ML estimates for real and hypothetical materials (not calculations)

TiAl (101) on CeO2 (111) (fluorite structure) / ML-r2SCAN+rVV10 with HSE06 band edges / electron injection barrier 0.63 eV
LaYPuMg6Al4 (001) surface (space group #59) / ML-DFT-r2SCAN / surface energy σ 0.97 J m-2
Cu2Pd3Pt10Au5 (space group #74) / ML-DFT-r2SCAN / B_0 213 GPa
cesium pyrosulfate (102) surface (space group #2) / ML-RPBE / ΔE_H (RPBE) 1.39 eV
interface of In0.625Ga0.375As0.4375P0.5625 with In0.75Al0.25As0.125P0.875 grown on InP(001) / ML-HSE06 + SOC (remark: this method failed a lab check) / band offset VBM(first layer) − VBM(second layer) 0.27 eV
Si10As8S82 glass / ML-DFT-HSE06 (remark: a learned potential made the glass) / estimated E_g (without band tails) 3.22 eV
TlCl4 (space group #12) / ML-r2SCAN+rVV10 / m_e* 1.51 m0
V2ScO2 (space group #139) / ML-r2SCAN+rVV10 / B_0 166 GPa